Task: estimate the ML-r2SCAN result for Sc4GaSn2TeSe3 (Pm).
Answer: intraband plasma frequency 3.2 eV

Q: What does ML-r2SCAN give for Ca3Pd7Cu2 (R-3m)?
A: The intraband plasma frequency is 3.2 eV.

Task: estimate the ML-r2SCAN result for intermetallic Y₃Zr₄Au₂ (C2/m).
Answer: intraband plasma frequency 2.2 eV

Task: estimate the ML-r2SCAN result for CaPtAu (Imma).
Answer: intraband plasma frequency 4.3 eV

Task: estimate the ML-r²SCAN+rVV10 result for Dy2Sb5 (P21/m).
Answer: intraband plasma frequency 2.5 eV

Q: What does ML-r2SCAN give for MgIn₃Ru₄O₁₆ (magnesium indium ruthenium oxide) (P2)?
A: The intraband plasma frequency is 0.6 eV.

Q: What does ML-r2SCAN give for YPt2Zn (Pnma)?
A: The intraband plasma frequency is 3.7 eV.

Q: What does ML-r²SCAN, from the Fermi surface give for SmCoGe₂ (samarium cobalt germanide) (Cmcm)?
A: The average plasma frequency is 4.2 eV.